Estimates for ideal, clean interfaces

crystal	method	work of separation [J/m2]
Zr₂Si (001) on a VB (010) substrate	ML-r2SCAN+rVV10	5.44